Approximate values: calculated results with some random noise added.

For CdS0.625Se0.375/Hg0.4375Zn0.5625Se on Hg0.4375Zn0.5625Se(001), the hole barrier from CdS₀.₆₂₅Se₀.₃₇₅ into Hg₀.₄₃₇₅Zn₀.₅₆₂₅Se at the approximate HSE06 + SOC level of theory is about -0.57 eV.
The approximate dielectric-dependent hybrid + SOC result for the hole barrier from β-Ga₂O₃ into β-Al₀.₇₅In₀.₂₅GaO₃ of β-Ga₂O₃/β-Al₀.₇₅In₀.₂₅GaO₃, coherently strained to (001)-oriented β-Ga₂O₃ (remark: this method failed a lab check: barrier for holes) is about 0.0 eV.
Entry for C on As's site next to a vacancy of Ga in zinc-blende GaAs (F-43m) (remark: C_As–v_Ga can rearrange into a lower defect; v_Ga can rearrange into a lower defect): approximate r²SCAN binding energy Eb (energy cost of separating the pair) for (C_As-V_Ga)′′ formed from C_As′ + V_Ga′ = -0.54 eV.
Turning to a vertical bismuth oxychloride/Mo₀.₇₅W₀.₂₅Se₂ heterostructure of monolayers, the approximate r2SCAN+rVV10 with HSE06 band edges electron barrier from Mo₀.₇₅W₀.₂₅Se₂ into BiOCl amounts to about -0.62 eV.
For GaAsSb (Sb content 62.5%)/InAsSb (Sb content 56.25%), coherently strained to (001)-oriented GaSb (remark: a layer has next to no gap), the hole barrier from GaAs₀.₃₇₅Sb₀.₆₂₅ into InAs₀.₄₃₇₅Sb₀.₅₆₂₅ at the approximate HSE06 + SOC level of theory is 0.25 eV.
For InGaAs (In content 87.5%)/InAsP (P content 18.75%), coherently strained to (001)-oriented InAs, the electron barrier from In₀.₈₇₅Ga₀.₁₂₅As into InAs₀.₈₁₂₅P₀.₁₈₇₅ expected from approximate HSE06 + SOC is 0.04 eV.
Q: What is the approximate HSE (-1 0 2) in-plane migration barrier for sodium diffusing interstitially in monoclinic zirconium dioxide (q = +1)? A: about 2.63 eV.
